The (010) facet of orthorhombic caesium triiodide (CsI3) [Pnma] was studied in ML-r2SCAN+rVV10, where its ionization potential (IP) equals 5.97 eV. Within ML-r2SCAN+rVV10, trigonal Li2ZnSeS(10-11) surface [P3m1] is found to have an ionization potential (IP) of 4.95 eV. monoclinic GeIr2Te3(100) surface [P2_1] was studied in ML-r2SCAN+rVV10, where its ionization potential (IP) equals 5.11 eV. The (001) facet of orthorhombic Ca2GeO3(O2) [P2_12_12_1] was studied in ML-r2SCAN meta-GGA, where its ionization potential (IP) equals 5.08 eV. Within ML-r2SCAN+rVV10, rhombohedral TlFeS2(0001) surface [R-3m] is found to have an ionization potential (IP) of 4.22 eV. The (012) facet of monoclinic discandium trisulfide (Sc2S3) [P2_1/m] was studied in ML-r2SCAN+rVV10, where its ionization potential (IP) equals 6.42 eV. orthorhombic Be4SeS3(100) surface [Pmn2_1] was studied in ML-r2SCAN meta-GGA, where its ionization potential (IP) equals 6.65 eV. Within ML-r2SCAN meta-GGA, the (021) surface of Hf5TiC6O21 [P21/m] is found to have an ionization potential (IP) of 4.23 eV.